## hexagonal AuAg₅ (space group P6̄m2)
ML-DFT (r2SCAN) results
bulk modulus B0: 112 GPa

## Hf(0001)/single-layer antimonene junction
ML-r²SCAN+rVV10 results
unrelaxed work of adhesion: 1.93 J/m²

## Ti3SiC2 (space group P63/mmc), (10-11) surface
ML-RPBE results
adsorption energy of atomic carbon at the GGA-RPBE level: 1.80 eV

## Fr2MnF6 (space group Fm-3m)
ML-r²SCAN+U results
bulk modulus B0: 18.5 GPa

## amorphous Zn50Si50 oxide
ML-r²SCAN+rVV10 results
remark: a learned potential made the glass
ΔEf: -2.40 eV per atom

## a-Ge₁₀Ga₃S₈₇
ML-r²SCAN+D3 results
remark: a learned potential made the glass
formation energy E_f: -0.07 eV per atom

## TiC contact on CdS(101̄0)
ML-r²SCAN with HSE06 band edges results
remark: this method failed a lab check
n-type Schottky barrier: 0.12 eV

## a-HfO₂ covered by BiCa
ML-DFT (r2SCAN) results
remark: a learned potential made the glass
unrelaxed W_sep: 2.01 J/m²